ML estimates for known or invented materials

With ML-r²SCAN, we obtain for Rb2KSbBr6 (Fm-3m) a CB1–CB2 separation of 0.4 eV.
With ML-r²SCAN, we obtain for H5 Li4 Mg3 O30 P9 (C2/c) a CB1–CB2 separation of 0.9 eV.
With ML-r²SCAN, we obtain for Ba8 F25 Rh1 Sr3 (Cmc2$_{1}$) a CB1–CB2 separation of 0.0 eV.
With ML-r2SCAN+rVV10, we obtain for C$_{3}$H$_{10}$CdI$_{3}$O (I$\bar{4}$) a CB1–CB2 separation of 0.5 eV.
Calculations on Ge1 O15 Sr5 Ti4 (R$\bar{3}$m) with ML-r²SCAN yield a CB1–CB2 separation of 0.0 eV.
Calculations on Rb5SiAs3 (Pnma) with ML-r2SCAN+rVV10 yield a CB1–CB2 separation of 0.0 eV.
Calculations on C$_{14}$H$_{22}$N$_{8}$O$_{12}$ (P$\bar{1}$) with ML-r2SCAN+rVV10 yield a CB1–CB2 separation of 0.1 eV.
Calculations on K2MnVF6 (Fm-3m) with ML-r²SCAN yield a CB1–CB2 separation of 2.2 eV.